Approximate values: calculated results with some random noise added.

Going by approximate r2SCAN+rVV10 with HSE06 band edges, the valence band offset ΔE_v (positive if lower in HgI2) for a bilayer with HgI2 on top of In2Se3-tet (remark: this method failed a lab check: barrier for holes) should be 0.93 eV.
The E_b (solute–vacancy, positive = attractive) that approximate r2SCAN meta-GGA assigns to the Ga–vacancy pair moving on the Rh sublattice in fcc Rh is 0.11 eV.
The approximate r2SCAN meta-GGA data give the 3D migration barrier for Fe migration by the interstitial mechanism in ZnSe (F-43m, zinc-blende, charge +2, unpaired electrons: 4) as 0.63 eV.
Modelling the AlAs1−xSbx (x = 0.5625)/InAs heterojunction on InP(001) with approximate HSE06 + SOC, one finds that the valence band offset ΔE_v (positive if lower in InAs) is about -0.1 eV.
For a system consisting of Zr migration by the interstitial mechanism in InP (F-43m, zinc-blende, charge +4), the approximate r2SCAN meta-GGA 3D migration barrier is about 2.6 eV.
